# Properties predicted by machine learning for real and hypothetical materials (not calculations)

With ML-DD-RSH-CAM, we obtain for W on Ge's site in Ca2GeO4 (space group Pnma) (remark: further charges may be stable) a (0/-) defect level above the top of the valence band of 7.15 eV.
With ML-r2SCAN+rVV10 with HSE06 band edges, we obtain for a vacant Ge site (Va_Ge) in Cu2 Ge1 Mg1 Se3 Si1 (space group Cm, no. 8) (remark: further charges may be stable) a (0/-) defect level above the top of the valence band of 0.54 eV.
With ML-r2SCAN with HSE06 band edges, we obtain for an Y antisite on the Si site (Y_Si) in Ag1 Se7 Si1 Y3 (space group P63, no. 173) (remark: further charges may be stable) a (0/-) defect level above the top of the valence band of 0.30 eV.
With ML-r2SCAN with HSE06 band edges, we obtain for a vacant Si site (Va_Si) in Ru3 Se2 Si3 (space group P-1, no. 2) (remark: further charges may be stable) a (0/-) defect level above the top of the valence band of 0.25 eV.